Surrogate-model predictions

| Formula | Space group | Case | Theory | Result |
|---|---|---|---|---|
| cubic BN | - | interstitial Cl atom directly beside a vacancy on the B sublattice | ML-HSE06 | binding energy (positive if they attract) (v_B(-2) + Cl_i(+1) → v_B–Cl_i(-1)) 5.97 eV |
| bixbyite In2O3 | - | extra F atom between lattice sites with Mn occupying one In site as its nearest neighbour | ML-HSE06 | binding energy associated with Mn_In(+1) + F_i(-1) → Mn_In–F_i(0) 0.62 eV |
| zinc-blende GaP | F-43m | Sc on Ga's site next to interstitial Li | surrogate HSE06 | charge-neutral pair binding energy 0.12 eV |
| diamond cubic Si | Fd-3m | Pd_Si substitutional defect and a single As atom replacing Si side by side | surrogate HSE06 | fixed-charge binding energy for As_Si(+1) + Pd_Si(-1) + e⁻ → As_Si–Pd_Si(-1) 0.89 eV |